Estimates, from a fitted model

Each compound, then its ML-estimated bandgap [eV]
ordered InGe0.5Sn0.5Se3 | 1.49
Mg2ZnAs2 | 1.39
VNi2BiO6 (vanadium nickel bismuth oxide) | 1.95
YCuSO | 2.99
Ca0.9Sn0.1Se (calcium tin selenide) | 2.99
AgGaSnTe4 (silver gallium tin telluride) | 0.82
BaGdCu0.8Ag0.2Se3 | 1.95
TlFeS3 | 1.06